# Neural-network predictions for possibly hypothetical materials

[ML-r²SCAN+rVV10] amorphous Al0.46Ti0.27Si0.27O1.77 (remark: a learned potential made the glass): energy of formation = -3.14 eV atom⁻¹
[ML-r²SCAN+rVV10] amorphous As20Ge11Ga6Te63 (remark: a learned potential made the glass): energy of formation = 0.03 eV atom⁻¹
[ML-r²SCAN+rVV10] amorphous Sn0.46Al0.27Hf0.21In0.06O1.835 (remark: a learned potential made the glass): energy of formation = -2.53 eV atom⁻¹
[ML-r²SCAN+rVV10] amorphous In52Sn22Al14Zn12 oxide (remark: a learned potential made the glass): energy of formation = -1.95 eV atom⁻¹
[ML-r²SCAN+rVV10] amorphous BAlZrSiOxNy (B:Al:Zr:Si = 53:28:14:5, O:N = 43:57) (remark: a learned potential made the glass): energy of formation = -1.84 eV atom⁻¹
[ML-r²SCAN+rVV10] amorphous In0.84Lu0.11Ga0.05O1.5 (remark: a learned potential made the glass): energy of formation = -2.01 eV atom⁻¹
[ML-r²SCAN+rVV10] amorphous Sn0.57Si0.43O2 (remark: a learned potential made the glass): energy of formation = -2.20 eV atom⁻¹
[ML-r²SCAN+rVV10] amorphous Si0.93B0.07O1.965 (remark: a learned potential made the glass): energy of formation = -2.94 eV atom⁻¹